Learned estimates of DFT results for materials that may not exist.

Y4Mg5Co2 in P2/m; ML-r2SCAN meta-GGA; Drude plasma frequency 2.69 eV
Y2In3Bi5Se15 in P-4; ML-r²SCAN+rVV10; rigidity modulus 19.7 GPa
amorphous Ge37Si17As6Te40; ML-r²SCAN+D3 (remark: a learned potential made the glass); energy of formation 0.08 eV per atom
WSn3Se2O6 in Imm2; ML-r²SCAN+rVV10; bulk modulus 62 GPa
Ag4Mg3Sn2Se9 in P1; ML-r²SCAN+rVV10; rigidity modulus 12.5 GPa
tetragonal ZnF2(110)/orthorhombic Sr3SiO(100); ML-r²SCAN+rVV10 with HSE06 band edges; valence band offset of the film with respect to the substrate -5.46 eV
Ba2SiP4 in I-42d, V(Ba); ML-r²SCAN with HSE06 band edges (remark: further charges may be stable); (0/−) CTL above the VBM 0.26 eV
(011) Ra2CsIO6 surface in P21/c; ML-r2SCAN meta-GGA; specific surface energy 0.52 J/m^2